Estimated by a model fitted to DFT

With surrogate r2SCAN+rVV10, we obtain for α-MoGe2(101) grown on rock-salt potassium iodide (100) (remark: this method failed a lab check: work of separation) a work of separation (WoS) of 0.56 J/m^2.
With surrogate r2SCAN+rVV10, we obtain for orthorhombic SRO(010) grown on cubic HoTl(110) a work of separation (WoS) of 4.42 J/m^2.
With surrogate r2SCAN+rVV10, we obtain for η′-Cu6Sn5(100) grown on cubic barium zirconate (110) (remark: this method failed a lab check: work of separation) a work of separation (WoS) of 0.92 J/m^2.
Calculations on cubic Sc3InN(100) grown on bcc tantalum(110) with surrogate r2SCAN+rVV10 yield a work of separation (WoS) of 3.11 J/m^2.
Calculations on δ-NbN(100) grown on cubic cesium bromide (110) with surrogate r2SCAN+rVV10 (remark: this method failed a lab check: work of separation) yield a work of separation (WoS) of 0.46 J/m^2.
Calculations on Cmc21 MoP2(010) on I4/m Zr5Te4(110) with surrogate r2SCAN+rVV10 yield a work of separation (WoS) of 1.19 J/m^2.
With surrogate r2SCAN+rVV10, we obtain for tetragonal Pt3Ge(211) grown on hexagonal lanthanum(0001) a work of separation (WoS) of 3.96 J/m^2.
Calculations on tetragonal indium bismuthide (102) grown on orthorhombic V6Si5(010) with surrogate r2SCAN+rVV10 yield a work of separation (WoS) of 1.57 J/m^2.
Calculations on bcc molybdenum(110) grown on monoclinic Ir4Si5(001) with surrogate r2SCAN+rVV10 yield a work of separation (WoS) of 4.11 J/m^2.
With surrogate r2SCAN+rVV10, we obtain for P6322 Ni3N(0001) on Fd-3m SrPd2(111) a work of separation (WoS) of 2.48 J/m^2.
With surrogate r2SCAN+rVV10, we obtain for tetragonal molybdenum disilicide (101) grown on tetragonal Si3Ge(210) [diamond structure (310)] (remark: this method failed a lab check: work of separation) a work of separation (WoS) of 2.44 J/m^2.
Calculations on hexagonal hafnium(10-11) grown on monoclinic lead sesquioxide (100) with surrogate r2SCAN+rVV10 (remark: this method failed a lab check: work of separation) yield a work of separation (WoS) of 4.47 J/m^2.
Calculations on Fm-3m ScSe(100) on P213 RuGe(100) with surrogate r2SCAN+rVV10 (remark: this method failed a lab check: work of separation) yield a work of separation (WoS) of 2.11 J/m^2.
With surrogate r2SCAN+rVV10, we obtain for P4/mmm TiAlN2(001) [rock salt (100)] on Im-3m Mo(100) a work of separation (WoS) of 3.92 J/m^2.
Calculations on tetragonal titanium aluminide (101) grown on trigonal MgAl2C2(0001) with surrogate r2SCAN+rVV10 (remark: this method failed a lab check: work of separation) yield a work of separation (WoS) of 2.12 J/m^2.
Calculations on C2/m NbAs2(10-1) on Pm-3m MgPd(100) with surrogate r2SCAN+rVV10 yield a work of separation (WoS) of 2.18 J/m^2.